Approximate values from a learned model (not simulated directly):

When a (001) slab of Ba₅PAu₂S₄ (space group #6) is calculated with ML-r2SCAN+rVV10, the surface energy is 0.58 J/m2.
We ran ML-r2SCAN+rVV10 with HSE06 band edges on a cubic Al(100) contact on LuAlO₃(100) (Pnma) (remark: this method failed a lab check) and found that its electron barrier is 2.80 eV.
When Ge₃₈Si₆Ga₄S₄₇Te₅ glass is calculated with ML-r2SCAN+D3 (remark: a learned potential made the glass), the predicted gap without tail states is 1.73 eV.
When Pt(111) on Ta3N5(110) (pseudobrookite structure) is calculated with ML-r2SCAN+rVV10 with HSE06 band edges, the electron barrier is 0.85 eV.